Estimated by a model fitted to DFT

estimated r²SCAN+rVV10 predicts that a NiS(11-20) [R3m]/Hf(0001) [P63/mmc] stack has a work of separation of 3.94 J/m².
estimated r²SCAN+rVV10 gives Pm-3m LaCd(110) on R-3m MoB2(01-12) a work of separation of 2.74 J/m².
estimated r²SCAN+rVV10 predicts that Pm-3m NdB6(111) on P-6m2 MoP(0001) has a work of separation of 3.61 J/m².
estimated r²SCAN+rVV10 predicts that P63/mmc Pr(0001) on P-6m2 WN(0001) has a work of separation of 4.38 J/m².
estimated r²SCAN+rVV10 predicts that Cmcm CrB(010) on Cmcm NiB(010) has a work of separation of 5.81 J/m².
estimated r²SCAN+rVV10 predicts that a Ti2O(10-10) [P-3m1]/GaN(110) [F-43m] stack (remark: this method failed a lab check: work of separation) has a work of separation of 3.54 J/m².
estimated r²SCAN+rVV10 gives C2/m NbSb2(001) on P6/mmm ZrB2(10-11) a work of separation of 2.94 J/m².
estimated r²SCAN+rVV10 predicts that Cr(110) on NbB(010) (CrB structure) (remark: this method has passed no lab check, and failed one on pairs that react) has a work of separation of 4.07 J/m².
estimated r²SCAN+rVV10 predicts that a Ni3P(110) [I-4]/Nb3Ge(111) [Pm-3n] stack has a work of separation of 3.67 J/m².
estimated r²SCAN+rVV10 gives Fm-3m AcH2(111) on Fm-3m Cs2TeCl6(110) (remark: this method failed a lab check: work of separation) a work of separation of 2.06 J/m².
estimated r²SCAN+rVV10 gives a MnPd(110) [P4/mmm]/TlInSe2(110) [I4/mcm] stack (remark: this method failed a lab check: work of separation) a work of separation of 1.43 J/m².
estimated r²SCAN+rVV10 gives Im-3m Cr(110) on I222 Ag2BaSnSe4(001) (remark: this method failed a lab check: work of separation) a work of separation of 2.1 J/m².
estimated r²SCAN+rVV10 predicts that a NiSb2(010) [Pnnm]/NaLuS2(10-14) [R-3m] stack (remark: this method failed a lab check: work of separation) has a work of separation of 0.43 J/m².
estimated r²SCAN+rVV10 gives P63/mmc Ru(0001) on Pm-3m Pd3Sn(100) a work of separation of 4.05 J/m².
estimated r²SCAN+rVV10 predicts that a Ru(10-11) [P63/mmc]/K(110) [Im-3m] stack has a work of separation of 1.28 J/m².
estimated r²SCAN+rVV10 predicts that a LaCuO3(11-20) [R-3c]/LaRh2(110) [Fd-3m] stack has a work of separation of 4.14 J/m².
estimated r²SCAN+rVV10 gives a Sr3GaN3(0001) [P63/m]/ZnS(10-10) [P63mc] stack a work of separation of 0.97 J/m².
estimated r²SCAN+rVV10 predicts that a NbN(10-12) [P-6m2]/RbAgO(110) [I4/mmm] stack (remark: this method failed a lab check: work of separation) has a work of separation of 2.57 J/m².
estimated r²SCAN+rVV10 gives a TaB2(10-12) [P6/mmm]/LiH(100) [Fm-3m] stack (remark: this method failed a lab check: work of separation) a work of separation of 1.71 J/m².
estimated r²SCAN+rVV10 predicts that Im-3m Fe(110) on Fddd TiGe2(010) has a work of separation of 3.28 J/m².
estimated r²SCAN+rVV10 gives a TaGe2(0001) [P6222]/NiSi2(111) [Fm-3m] stack a work of separation of 2.35 J/m².
estimated r²SCAN+rVV10 gives I41/amd YSi2(001) on Fm-3m CdF2(110) (remark: this method failed a lab check: work of separation) a work of separation of 0.99 J/m².
estimated r²SCAN+rVV10 predicts that an YAlO3(001) [Pnma]/Ca2GeO4(010) [Pnma] stack has a work of separation of 1.84 J/m².
estimated r²SCAN+rVV10 predicts that a TaSb2(10-1) [C2/m]/Tm2O2S(0001) [P-3m1] stack (remark: this method failed a lab check: work of separation) has a work of separation of 0.65 J/m².
estimated r²SCAN+rVV10 predicts that a MoSi2(110) [I4/mmm]/Na(111) [Im-3m] stack has a work of separation of 1.2 J/m².
estimated r²SCAN+rVV10 gives a Ti3O(10-11) [P-31c]/TiGa3(001) [I4/mmm] stack a work of separation of 3.5 J/m².
estimated r²SCAN+rVV10 predicts that an AgCuS(100) [Cmcm]/CdS(10-10) [P63mc] stack has a work of separation of 0.68 J/m².
estimated r²SCAN+rVV10 predicts that a PbCl2(001) [Pnma]/ZnTiO3(0001) [R-3] stack has a work of separation of 0.53 J/m².
estimated r²SCAN+rVV10 predicts that a TbMg(110) [Pm-3m]/YAg(100) [Pm-3m] stack has a work of separation of 2.04 J/m².
estimated r²SCAN+rVV10 predicts that a BiOCl(001) [P4/nmm]/CaI2(0001) [P-3m1] stack has a work of separation of 0.19 J/m².
estimated r²SCAN+rVV10 gives a PrOBr(001) [P4/nmm]/NaYS2(0001) [R-3m] stack a work of separation of 0.24 J/m².
estimated r²SCAN+rVV10 gives TaC(110) with a Sr(001) overlayer (remark: this method has passed no lab check, and failed one on pairs that react) a work of separation of 2.68 J/m².